# Surrogate-model predictions

1. CsLaVBr6 [P312, no. 149]: ML-r2SCAN+U+rVV10 estimated band gap with SOC 2.78 eV
2. La5Ru2B6 [R-3m, no. 166]: ML-DFT (r2SCAN) Curie–Weiss θ 38 K
3. ScFe5NiIr2Se [I4/mmm, no. 139]: ML-DFT (r2SCAN) d ln M/d ln V 0.59
4. Ca14TaInC7O32 [P-1, no. 2]: ML-DD-r2SCANH with spin-orbit coupling offset of the lowest direct gap above the band gap computed with DD-r²SCANH 0.028 eV
5. Fr4La3ZrSe16 [P21], at 300 K: ML-r2SCAN+rVV10 median v_g of heat-carrying phonons 1.31 km/s
6. YTa5Ru6 [Cmmm, no. 65]: ML-DFT (r2SCAN) daylight transmission at 10 nm thickness 17.8 %
7. SnMnZrO6 [P42nm], at 300 K: ML-DFT (r2SCAN) τ_median of heat-conducting phonons 13.8 ps
8. NaRuCoWO6 [P21], at 300 K: ML-r2SCAN+U phononic thermal diffusivity 1.64 mm²/s
9. Y2NiGeSe6 [P21/c, no. 14]: ML-DFT (r2SCAN) energy gain of the FM state over the most stable alternative spin configuration -17 meV per magnetic atom
10. Na3Zn4Cd4Cu3Br24 [P63mc, no. 186]: ML-DFT (r2SCAN) daylight transmission at 10 nm thickness 96 %
11. C13H22O5 [P-1, no. 2]: ML-r2SCAN+rVV10 shifted to the HSE06 gap α at 589 nm (direct transitions only) 0.0 per μm
12. Y3IrSn2 [Pnma]: ML-DFT (r2SCAN) (remark: probably metallic, and in good metals electrons carry most of the heat) κ_min 0.545 W/m-K